Machine-learning estimates, not calculations

## beta-Ga2O3 in C2/m, I on O's site next to Si on Ga's site
ML-estimated HSE06 results
binding energy (positive if they attract) (I_O(+3) + Si_Ga(+1) → I_O–Si_Ga(+4)): -1.33 eV

## zinc-blende InP in F-43m, Si on In's site next to interstitial N
ML-estimated HSE06 results
binding energy (positive if they attract) (Si_In(+1) + N_i(-1) → Si_In–N_i(0)): 1.05 eV

## Si2N2O in Cmc21, Sc on Si's site next to a vacancy of N
ML-estimated HSE06 results
remark: shallow levels aren't counted
transition level above valence band (-1/-2): 4.71 eV

## HfSiO4 in I41/amd, Fe on Hf's site next to Ti on Si's site
surrogate HSE06 results
remark: shallow levels aren't counted
transition level above valence band (0/-1): 1.55 eV

## α-quartz SiO2 in P3221, Al on Si's site next to Fe on Si's site
ML-estimated HSE06 results
binding energy (positive if they attract) (Al_Si(0) + Fe_Si(+1) → Al_Si–Fe_Si(+1)): 0.57 eV

## ferroelectric orthorhombic HfO2, barium-on-hafnium substitution neighboring a nitrogen-on-oxygen substitution
ML-predicted HSE06 results
remark: shallow levels aren't counted
transition level above valence band (+3/+1): 1.66 eV

## β-Si3N4 in P63/m, hexagonal, tellurium-on-nitrogen substitution neighboring an oxygen interstitial defect
ML-estimated HSE06 results
binding energy (positive if they attract) (Te_N(+1) + O_i(-2) → Te_N–O_i(-1)): 2.23 eV

## 2H-MoS2, fluorine interstitial defect neighboring a nickel interstitial defect
surrogate HSE06 results
binding energy (positive if they attract) (Fermi level at the valence band's top): 0.51 eV

## alpha-Al2O3 in R-3c, Nb on Al's site next to a vacancy of O
ML-predicted HSE06 results
binding energy (positive if they attract) (Nb_Al(-1) + v_O(0) → Nb_Al–v_O(-1)): 2.01 eV

## zinc-blende ZnSe in F-43m, cubic, indium-on-zinc substitution neighboring a nitrogen interstitial defect
ML-predicted HSE06 results
binding energy (positive if they attract) (In_Zn(+1) + N_i(0) → In_Zn–N_i(+1)): 0.17 eV

## 4H-SiC, nitrogen-on-silicon substitution neighboring a tin-on-carbon substitution
ML-HSE06 results
binding energy (positive if they attract) (Fermi level at the conduction band's bottom): 2.06 eV

## 2H-WS2 in P63/mmc, hexagonal, chlorine-on-sulfur substitution neighboring a lanthanum-on-tungsten substitution
ML-predicted HSE06 results
binding energy (positive if they attract) (Fermi level at mid-gap): 1.31 eV

## HfZrO4 in Pc, F on O's site next to interstitial Mn, an ordered alloy
ML-HSE06 results
binding energy (positive if they attract) (Fermi level at the host's own trapped hole's level): -1.17 eV

## rutile TiO2 in P42/mnm, tetragonal, manganese-on-titanium substitution neighboring an oxygen-on-titanium antisite
ML-estimated HSE06 results
remark: shallow levels aren't counted
transition level above valence band (-2/-3): 2.72 eV

## wurtzite ZnO in P63mc, hexagonal, iron-on-zinc substitution neighboring a tin-on-zinc substitution
ML-HSE06 results
binding energy (positive if they attract) (Fe_Zn(0) + Sn_Zn(+1) + e⁻ → Fe_Zn–Sn_Zn(0)): 0.17 eV

## diamond-cubic Ge in Fd-3m, Ag on Ge's site next to interstitial K
surrogate HSE06 results
binding energy (positive if they attract) (Ag_Ge(-2) + K_i(+1) → Ag_Ge–K_i(-1)): 0.82 eV

## tetragonal ZrO2 in P42/nmc, tetragonal, migration of the arsenic interstitial, q=+5
estimated r2SCAN results
migration barrier: 2.67 eV

## hexagonal La2O3 in P-3m1, Lu on La's site next to interstitial La
ML-estimated HSE06 results
binding energy (positive if they attract) (Lu_La(0) + La_i(+1) → Lu_La–La_i(+1)): 0.47 eV

## CuAu-I ordered In0.5Ga0.5As, beryllium-on-indium substitution neighboring a nitrogen interstitial defect, an ordered alloy
ML-estimated HSE06 results
binding energy (positive if they attract) (Be_In(-1) + N_i(+1) → Be_In–N_i(0)): 1 eV

## zinc-blende BN in F-43m, cubic, migration of the platinum interstitial, q=+2
ML-r2SCAN results
migration barrier: 1.93 eV

## WSe2 in P63/mmc, I migration by the interstitial mechanism, bulk 2H, charge -1
ML-predicted r2SCAN results
migration barrier: 1.19 eV

## MgO in Fm-3m, Nb on Mg's site next to interstitial N
ML-HSE06 results
binding energy (positive if they attract) (Nb_Mg(+3) + N_i(+1) → Nb_Mg–N_i(+4)): -1.23 eV

## zinc-blende CdTe in F-43m, cubic, niobium-on-cadmium substitution neighboring a lithium interstitial defect
ML-predicted HSE06 results
remark: shallow levels aren't counted
transition level above valence band (+2/+1): 1.02 eV

## wurtzite GaN in P63mc, F on N's site next to Zr on Ga's site
surrogate HSE06 results
remark: shallow levels aren't counted
transition level above valence band (+3/+1): 1.89 eV

## wurtzite AlN, tungsten-on-aluminum substitution neighboring a cobalt interstitial defect
ML-estimated HSE06 results
binding energy (positive if they attract) (Fermi level at mid-gap): -0.06 eV

## zinc-blende GaAs, lutetium-on-gallium substitution neighboring a selenium-on-arsenic substitution
ML-predicted HSE06 results
binding energy (positive if they attract) (Lu_Ga(0) + Se_As(+1) → Lu_Ga–Se_As(+1)): 0.18 eV

## rutile GeO2 in P42/mnm, tetragonal, missing germanium atom neighboring a sodium interstitial defect
ML-predicted HSE06 results
binding energy (positive if they attract) (between neutral defects): 4.05 eV

## rhombohedral LiTaO3 in R3c, rhombohedral, migration of the iron interstitial, q=0
ML-HSE06 results
migration barrier: 0.88 eV

## CaF2 in Fm-3m, Cl on F's site next to N on F's site
ML-estimated HSE06 results
remark: shallow levels aren't counted
transition level above valence band (+2/+1): 2.66 eV

## wurtzite BeO in P63mc, hexagonal, migration of the nitrogen interstitial, q=+3
estimated r2SCAN results
migration barrier: 2.23 eV

## cubic BAs in F-43m, cubic, hafnium-on-boron substitution neighboring an yttrium-on-boron substitution
ML-estimated HSE06 results
binding energy (positive if they attract) (Hf_B(+1) + Y_B(0) → Hf_B–Y_B(+1)): 0.08 eV

## bcc Mo in Im-3m, cubic, v_Mo-mediated N_Mo diffusion
ML-r2SCAN results
migration barrier: 1.44 eV